Estimated by a model fitted to DFT

{"compound": "monoclinic NbSb2(20-1) with a body-centered cubic V(110) overlayer", "method": "ML-r²SCAN+rVV10", "work of separation [J/m²]": 3.18}